Surrogate-model predictions

When the Zn_Ti-Cu_i pair in anatase (TiO2) is calculated with ML-estimated HSE06 (remark: shallow levels aren't counted), the CBM-referenced depth of ε(+2/+1) is 2.74 eV.
We ran surrogate HSE06 on the nearest-neighbour pair of Sc substituting for B and Mn at an interstitial site in cubic BN (remark: shallow levels aren't counted) and found that its ε(+3/+2) above the valence band maximum is 0.55 eV.
We ran ML-estimated HSE06 on interstitial selenium diffusion in LiTaO3 [R3c] (rhombohedral, charge +2) and found that its migration energy is 1.47 eV.
When a carbon interstitial paired with an O_i interstitial in zinc-blende GaSb is calculated with estimated HSE06, the binding energy (positive if they attract) (C_i(+2) + O_i(0) → C_i–O_i(+2)) is 0.69 eV.
We ran ML-estimated r2SCAN on interstitially diffusing Ga in the +3 charge state in LaAlO3 [R-3c] (rhombohedral) and found that its migration barrier is 0.99 eV.
We ran surrogate HSE06 on a complex of substitutional Cl on the S sublattice and Sn at a Mo site in bulk 2H-MoS2 and found that its binding energy (attraction positive) for Cl_S(+1) + Sn_Mo(-2) → Cl_S–Sn_Mo(-1) is 1.36 eV.
When magnesium at a silicon site paired with a tin atom occupying a carbon site in 4H-SiC [P63mc] is calculated with surrogate HSE06, the complex binding energy for total charge 0 is 2.34 eV.
We ran surrogate HSE06 on the nearest-neighbour configuration of substitutional Si on the Ga site and one W atom in place of a host Ga atom in zinc-blende GaP (remark: shallow levels aren't counted) and found that its transition level above valence band (+2/+1) is 1.12 eV.
When Ta on the Ga sublattice in the first coordination shell of the As monovacancy in CuAu-I ordered InGaAs2 [P-4m2] (an ordered alloy) is calculated with ML-estimated HSE06, the binding energy associated with Ta_Ga(+1) + v_As(+1) → Ta_Ga–v_As(+2) is 0.04 eV.
We ran estimated HSE06 on the La_Sn-Sr_Sn pair in alpha-SnO [P4/nmm] and found that its fixed-charge binding energy (q = +1) is 0.05 eV.
When H on C's site next to interstitial H in cubic diamond (C) is calculated with estimated HSE06 (remark: shallow levels aren't counted), the ε(0/-1) above the valence band maximum is 2.65 eV.
When C on the O site paired with a Cu_i interstitial in monoclinic ZrO2 [P21/c] is calculated with ML-estimated HSE06 (remark: shallow levels aren't counted), the (+2/0) level measured from the valence band maximum is 2.64 eV.
We ran ML-estimated HSE06 on the Ga_Si-K_i pair in silicon and found that its binding energy for E_F pinned at the conduction band's bottom is 0.6 eV.
We ran ML-estimated HSE06 on the Be_Hf-Si_O complex in Hf0.5Zr0.5O2 in hafnia's polar orthorhombic form, with Hf and Zr in alternate (001) planes (remark: shallow levels aren't counted) and found that its +2/0 thermodynamic level (from VBM) is 3.46 eV.
When one Cr atom in an interstitial position as a nearest neighbour of Be at an interstitial site in o-HfO2 [Pca21] is calculated with ML-predicted HSE06, the energy lowering upon pairing, Be_i(+2) + Cr_i(+2) → Be_i–Cr_i(+4) is -0.41 eV.
We ran ML-HSE06 on a silicon vacancy paired with interstitial cobalt in SiGe, ordered as zinc blende (the real alloy is random) and found that its binding energy (positive if they attract) (v_Si(-1) + Co_i(+1) → v_Si–Co_i(0)) is 1.22 eV.
We ran estimated r2SCAN on C_W with a neighbouring V_W in W (bcc) and found that its rate-limiting migration barrier is 1.92 eV.
We ran ML-estimated HSE06 on substitutional C on the S sublattice paired with substitutional K on the Zn sublattice in zinc-blende ZnS and found that its complex binding energy, C_S(0) + K_Zn(-1) → C_S–K_Zn(-1) is 0.93 eV.
We ran ML-estimated HSE06 on an extra O atom between lattice sites and Sn substituting for Ce on neighbouring sites in fluorite CeO2 and found that its energy lowering upon pairing, Sn_Ce(0) + O_i(+2) → Sn_Ce–O_i(+2) is 0.42 eV.
When the nearest-neighbour configuration of Al substituting for O and S occupying one O site in α-Al2O3 is calculated with ML-estimated HSE06 (remark: shallow levels aren't counted), the ε(+1/0) referenced to the valence band edge is 4.72 eV.
We ran ML-predicted HSE06 on the Ti_Y-F_i complex in bixbyite Y2O3 (remark: shallow levels aren't counted) and found that its -1/-2 ionization level above the VBM is 5.28 eV.
We ran ML-HSE06 on a nearest-neighbor pair of a nitrogen vacancy and substitutional calcium on the silicon sublattice in beta-Si3N4 (remark: shallow levels aren't counted) and found that its E(-2/-3) − E_VBM is 4.72 eV.
We ran estimated HSE06 on Fe on the Al sublattice adjacent to the Mg_Al substitutional defect in wurtzite AlN and found that its pair binding energy (Fe_Al(0) + Mg_Al(-1) → Fe_Al–Mg_Al(-1)) is 0.08 eV.
When the complex formed by interstitial vanadium and the O vacancy in cassiterite (SnO2) is calculated with estimated HSE06 hybrid DFT, the E_bind (V_{O}^0 + vanadium_{i}^0 → (V_{O}–vanadium_{i})^0, > 0 is attractive) is 1.09 eV.
We ran ML-r2SCAN on S substituting O and migrating via a O vacancy carrying total charge 0 in GeO2 (rutile) and found that its kinetic barrier to long-range diffusion is 3.68 eV.
We ran ML-r2SCAN on C on Ti moving with a neighbouring V_Ti in rock-salt TiN and found that its energy barrier for diffusion (excluding formation) is 3.35 eV.
We ran estimated HSE06 on a nearest-neighbor pair of a Na_i interstitial and substitutional fluorine on the oxygen sublattice in β-Ga2O3 (remark: shallow levels aren't counted) and found that its location of ε(+2/0) above the valence band edge is 4.16 eV.
When a complex of a Zn atom occupying an In site and a Na interstitial in bixbyite In2O3 [Ia-3] is calculated with estimated HSE06 (remark: shallow levels aren't counted), the ε(+1/0) referenced to the valence band edge is 0.43 eV.
When interstitial Br with charge +3 in zinc-blende GaAs is calculated with ML-predicted r2SCAN, the energy barrier for diffusion (excluding formation) is 1.54 eV.
We ran ML-estimated HSE06 on H on interstitial sites [+1] in BAs (zinc-blende) and found that its diffusion barrier is 0.71 eV.
We ran ML-predicted r2SCAN on N in interstitial configuration in hcp Co and found that its activation energy for migration is 1.09 eV.
When a complex of B replacing a La atom and a Cu interstitial in hexagonal La2O3 is calculated with ML-estimated HSE06, the binding energy for B_La(-2) + Cu_i(-1) → B_La–Cu_i(-3) is 1.51 eV.